Surrogate-model predictions

surrogate r²SCAN+rVV10 gives a face-centered cubic palladium(111)/orthorhombic Ag2BaSnS4(010) junction (remark: this method failed a lab check: work of separation) a work of separation of 1.71 J/m². surrogate r²SCAN+rVV10 gives a tetragonal barium molybdate (001)/cubic strontium oxide (100) junction a work of separation of 0.49 J/m². surrogate r²SCAN+rVV10 predicts that a tetragonal Nb4N5(001)/hexagonal titanium monoselenide (10-10) junction has a work of separation of 0.9 J/m². surrogate r²SCAN+rVV10 predicts that a tetragonal Hf3Te2(001)/trigonal Ti3O(10-11) junction has a work of separation of 1.63 J/m². surrogate r²SCAN+rVV10 predicts that Hf(0001) on Ti-ended Ti2SC(0001) (211 MAX structure) (remark: this method has passed no lab check, and failed one on pairs that react) has a work of separation of 3.87 J/m². surrogate r²SCAN+rVV10 predicts that a L12 VRh3(100)/CsCl-type ErMg(111) junction has a work of separation of 3.98 J/m². surrogate r²SCAN+rVV10 gives a hexagonal hafnium(0001)/rhombohedral lanthanum aluminate (01-12) junction (remark: this method failed a lab check: work of separation) a work of separation of 2.1 J/m². surrogate r²SCAN+rVV10 gives an orthorhombic yttrium monosilicide (010)/rutile-type iridium oxide (101) junction a work of separation of 3.24 J/m². surrogate r²SCAN+rVV10 predicts that Pm-3m HoHg(111) on Pm-3m RuAl(100) has a work of separation of 4.1 J/m². surrogate r²SCAN+rVV10 predicts that Pm-3m AuZn(110) on Fm-3m LaSb(100) has a work of separation of 1.39 J/m². surrogate r²SCAN+rVV10 predicts that a cubic Ta3Al2C(100)/cubic strontium sulfide (100) junction (remark: this method failed a lab check: work of separation) has a work of separation of 1.06 J/m². surrogate r²SCAN+rVV10 gives the interface between strontium(111) and quartz-structured silica(0001) (remark: this method failed a lab check: a work of adhesion's change between two substrates) a work of separation of 0.35 J/m². surrogate r²SCAN+rVV10 gives a cubic cadmium sulfide (100)/cubic calcium selenide (100) junction a work of separation of 0.86 J/m². surrogate r²SCAN+rVV10 predicts that the interface between AgMg(110) and hafnium silicate (101) (remark: this method failed a lab check: a work of adhesion's change between two substrates) has a work of separation of 1.42 J/m². surrogate r²SCAN+rVV10 gives a defect chalcopyrite zinc aluminum telluride (100)/3R-CuCrO2(1-102) junction a work of separation of 0.53 J/m². surrogate r²SCAN+rVV10 gives a cubic cobalt aluminide (110)/hexagonal rhenium(0001) junction a work of separation of 4.69 J/m².